| crystal | space group | case | method | remark | result |
|---|---|---|---|---|---|
| Y2Zn2Se5 | P-4m2 | interstitial Y | ML-r2SCAN+rVV10 with HSE06 band edges | further charges may be stable | charge-state transition level (0/-1) referenced to the VBM 1.99 eV |
| LaZn5 in contact with c-BN(001) | - | - | ML-r2SCAN with HSE06 band edges | this method failed a lab check | φBn 3.31 eV |
| RhNi5Fe2 (0 1 0) | No. 55 | - | an ML model of the study of adsorption in HSE06 (starting from r2SCAN's structures) | - | DFT-HSE06 adsorption energy of atomic hydrogen -0.64 eV |
| La3CoSi | P21/c | - | ML-r2SCAN | - | ΔEf -0.33 eV atom⁻¹ |
| SnCuLa | No. 216 | - | ML-HSE06 | - | ΔEf -0.64 eV atom⁻¹ |
| Cu3Au(111) on HfO2(100) (polar orthorhombic hafnia structure) | - | - | ML-r2SCAN+rVV10 with HSE06 band edges | - | φBn 1.94 eV |
| Eu in contact with AlN(000-1) | - | - | ML-r2SCAN with HSE06 band edges | this method failed a lab check | φBn 2.74 eV |
| CuBS2 (0 2 1) | No. 17 | from the bulk band edges | ML-r2SCAN | - | IP 5.33 eV |
| amorphous Ni63Si18Ti15Bi4 | - | - | ML-r2SCAN | a learned potential made the glass | mass density 7.67 g/cm3 |
| crystalline RuV on amorphous Al2O3 | - | - | ML-r2SCAN | a learned potential made the glass; this method failed a lab check | EWF 4.37 eV |
| BiIn4Au3Sr2 | No. 115 | - | ML-r2SCAN | - | ΔEf -0.54 eV atom⁻¹ |
| Ga2PdLaGe | No. 44 | - | ML-r2SCAN | - | estimated energy band gap 0.00 eV |
| YLiSe2 | No. 166 | - | ML-r2SCAN | - | static dielectric constant 19.1 |
| Si3Sn4Bi2SeO16 | No. 12 | - | ML-r2SCAN+rVV10 | - | compression modulus 111 GPa |
| amorphous Ge8Sb32Se60 | - | - | an ML model of a learned potential | - | mass density 4.93 g/cm3 |
| Hf2PdAl3 | P-1 | - | ML-r2SCAN | - | compression modulus 138 GPa |